Estimated by a model fitted to DFT

Formula	Method	Remark	Work of separation [J/m²]
cubic LaS(100) on a hexagonal WN(10-10) substrate	estimated r2SCAN+rVV10	-	2.29
monoclinic Ta2Te3(20-1) on an AlB2-type ThNi2(0001) substrate	estimated r2SCAN+rVV10	-	1.46
monoclinic Nb6C5(110) on a cubic TiIr3(100) substrate	estimated r2SCAN+rVV10	-	4.52
γ′-Cu3Al(001) on a γ-Li3PO4(110) substrate	estimated r2SCAN+rVV10	this method failed a lab check: work of separation	0.67
orthorhombic BaPd(010) on a cubic YH2(111) substrate	estimated r2SCAN+rVV10	-	0.67
fcc Rh(111) on an orthorhombic AlGaN2(110) [wurtzite (10-10)] substrate	estimated r2SCAN+rVV10	this method failed a lab check: work of separation	2.67
rhombohedral SrCN2(01-12) on a rhombohedral RbLuS2(0001) substrate	estimated r2SCAN+rVV10	-	0.23
Pnma Ru2Si(100) on P63/mmc Dy(0001)	estimated r2SCAN+rVV10	-	4.47